In place of calculations or measurements, all entries below give a machine-learned model's estimate of what the named method would yield. Some random noise has been added.

Here the neutral-pair binding energy for one Ca atom in place of a host Ge atom with an extra C atom between lattice sites as its nearest neighbour in SiGe, ordered as zinc blende (the real alloy is random) is given by estimated HSE06 as 1.95 eV.
Result for the N_i defect added to a dopant-vacancy complex of composition GeV in silicon (remark: all defects neutral), estimated HSE06 level, stepwise interstitial binding energy: 4.2 eV.
The estimated HSE06 value of the neutral-pair binding energy (positive when the pair is more stable than its separate neutral parts) for substitutional Zn on the Ge site and a substitutional N atom in adjacent positions in the Ge (Fd-3m) lattice is 1.5 eV.
The estimated HSE06 result for the pair binding energy (energy of the isolated neutral defects minus that of the neutral pair) of Zn on a host lattice site next to a monovacancy in Ge (Fd-3m) is about 1.2 eV.
